Estimated by a model fitted to DFT

Pnma LaRhO3(100) on P-43m Cu3VSe4(110) by estimated r2SCAN+rVV10 => interface separation energy 1.22 J/m2
Ag(111) (Fm-3m)/V3Sb(100) (Pm-3n) junction by estimated r2SCAN+rVV10 => interface separation energy 2.26 J/m2
Pm-3m PaIr3(110) on P21/m TiS3(001) by estimated r2SCAN+rVV10 (remark: this method failed a lab check: work of separation) => interface separation energy 2.26 J/m2
CaAg(010) (Cmcm)/Cr3C2(001) (Pnma) junction by estimated r2SCAN+rVV10 => interface separation energy 2.12 J/m2